ML estimates for materials that may not exist (not first-principles results)

Within ML-r2SCAN, tetragonal InSi2NbO8 (#121) (remark: without LO-TO splitting) is found to have a highest zone-center phonon of 1019 cm⁻¹.
tetragonal BaSbF5 (#129) was studied in ML-r2SCAN (remark: without LO-TO splitting), where its highest zone-center phonon equals 528 cm⁻¹.
Within ML-r2SCAN, orthorhombic Ba18PdZr6Ge2O36 (#69) (remark: without LO-TO splitting) is found to have a highest zone-center phonon of 757 cm⁻¹.
Within ML-r2SCAN+U, orthorhombic BaMnF4 (#36) (remark: without LO-TO splitting) is found to have a highest zone-center phonon of 448 cm⁻¹.
tetragonal La4YN5 (#79) was studied in ML-r2SCAN (remark: without LO-TO splitting), where its highest zone-center phonon equals 424 cm⁻¹.
SrRaAl4O8 (Imm2) was studied in ML-r2SCAN (remark: without LO-TO splitting), where its highest zone-center phonon equals 906 cm⁻¹.
Within ML-r2SCAN, Na10Ga9Ag5F42 (P2221) (remark: without LO-TO splitting) is found to have a highest zone-center phonon of 593 cm⁻¹.
tetragonal Li3AuSe4 (#113) was studied in ML-r2SCAN (remark: without LO-TO splitting), where its highest zone-center phonon equals 350 cm⁻¹.
Within ML-r2SCAN, AgSbO3 (R-3c) (remark: without LO-TO splitting) is found to have a highest zone-center phonon of 740 cm⁻¹.
tetragonal K2CoSe2 (#139) was studied in ML-r2SCAN (remark: without LO-TO splitting), where its highest zone-center phonon equals 255 cm⁻¹.
Within ML-r2SCAN0, tetragonal KTlF2 (#129) (remark: without LO-TO splitting) is found to have a highest zone-center phonon of 298 cm⁻¹.
Within ML-r2SCAN, monoclinic Nb2S5 (#7) (remark: without LO-TO splitting) is found to have a highest zone-center phonon of 492 cm⁻¹.